Estimated by a model fitted to DFT

compound & method & remark & work of separation [J m-2] \\
\hline
Pnma Co2Si(001) on Pm-3m AuZn(100) & surrogate r2SCAN+rVV10 & - & 2.91 \\
hexagonal Ta₅N₆ (0001)/tetragonal HgI₂ (001) stack & surrogate r2SCAN+rVV10 & this method failed a lab check: work of separation & 1.95 \\
Fd-3m LaRh2(111) on Fm-3m MgSe(100) & surrogate r2SCAN+rVV10 & this method failed a lab check: work of separation & 1.4 \\
orthorhombic RuB₂ (001)/tetragonal Ba₂ZrO₄ (001) stack & surrogate r2SCAN+rVV10 & this method failed a lab check: work of separation & 1.31 \\
monoclinic ZrSe₃ (001)/rhombohedral KLaO₂ (101̄4) stack & surrogate r2SCAN+rVV10 & - & 0.47 \\
Pm-3n V3Sn(100) on P63/mmc Tc(0001) & surrogate r2SCAN+rVV10 & - & 4.38 \\
I41md TaAs(101) on P21/m MoTe2(001) & surrogate r2SCAN+rVV10 & - & 0.83 \\
Fd-3m HfMo2(110) on R-3m RbNdS2(10-14) & surrogate r2SCAN+rVV10 & this method failed a lab check: work of separation & 1.51 \\